Machine-learning estimates, not calculations

estimated r²SCAN+rVV10 gives orthorhombic lanthanum rhodate (001) with a hexagonal titanium(0001) overlayer (remark: this method failed a lab check: work of separation) a work of separation of 6.2 J m⁻².

estimated r²SCAN+rVV10 gives bct indium(101) with a B2 TmTl(110) overlayer a work of separation of 1.5 J m⁻².

estimated r²SCAN+rVV10 gives NaCl-type indium monotelluride (100) with a bct indium(110) overlayer a work of separation of 0.7 J m⁻².

estimated r²SCAN+rVV10 gives cubic lithium telluride (111) with a tantalum nitride (101̄1) [P6̄2m] overlayer (remark: this method failed a lab check: work of separation) a work of separation of 0.9 J m⁻².

estimated r²SCAN+rVV10 predicts that rhombohedral strontium nitride bromide (101̄4) with a body-centered cubic vanadium(110) overlayer (remark: this method failed a lab check: work of separation) has a work of separation of 1.5 J m⁻².

estimated r²SCAN+rVV10 predicts that I4/mcm Ta2B(001) on Cmce CoGe2(110) has a work of separation of 4.9 J m⁻².

estimated r²SCAN+rVV10 predicts that Fm-3m RbBr(100) on R-3 NiTiO3(10-11) has a work of separation of 0.5 J m⁻².

estimated r²SCAN+rVV10 gives R-3m As(0001) on Fm-3m Ag(111) a work of separation of 1 J m⁻².

estimated r²SCAN+rVV10 predicts that hexagonal gallium nitride (112̄0) with a tantalum nitride (101̄1) [P6̄2m] overlayer (remark: this method failed a lab check: work of separation) has a work of separation of 2.2 J m⁻².

estimated r²SCAN+rVV10 gives hexagonal potassium arsenide (101̄0) with a rhombohedral manganese titanate (011̄2) overlayer a work of separation of 0.7 J m⁻².

estimated r²SCAN+rVV10 predicts that P-6m2 WN(10-10) on I4/m Ti4O5(001) has a work of separation of 2.9 J m⁻².

estimated r²SCAN+rVV10 predicts that Pm-3m SrMg(100) on I41/amd YSi2(001) has a work of separation of 1.9 J m⁻².